Approximate values: calculated results with some random noise added.

System: the F_O-F_O complex in ZrSiO4 (I4_1/amd) (remark: F_O–F_O(0) has rearranged away from the named sites; the host may rearrange around F_O–F_O(0)); functional: approximate HSE06; (2+/0) defect level above the top of the valence band: about 5.0 eV.
In approximate r2SCAN, the (+/-) defect level above the top of the valence band associated with the C_O-Y_Hf complex in ordered Hf0.5Zr0.5O2 (Pc, ordered alloy) is about 2.68 eV.
Property: (-/2-) defect level above the top of the valence band; system: the C_O-Zr_Al complex in α-Al2O3 (remark: C_O–Zr_Al(-2) is lower with its parts further apart; C_O–Zr_Al(-2) has rearranged away from the named sites; the host may rearrange around C_O–Zr_Al(-2)); approximate HSE06 value: about 7.51 eV.
Q: What is the approximate r2SCAN (2+/0) defect level above the top of the valence band for Ge on Ga's site next to Ge on Ga's site in β-Ga2O3 (C2/m) (remark: at or just beyond a band edge in HSE06)? A: 3.27 eV.
Within approximate HSE06, the (0/2-) defect level above the top of the valence band for the F_O-Y_Ge complex in quartz-type GeO2 comes to 5.32 eV.
For the Zn_Si-Co_i complex in diamond cubic Si (Fd-3m), the acceptor ionization energy (0/-) expected from approximate r2SCAN is about 0.17 eV.
Note that the approximate r2SCAN acceptor ionization energy (0/-) for the Hf_Al-Mg_Al complex in alpha-Al2O3 is about 6.78 eV.
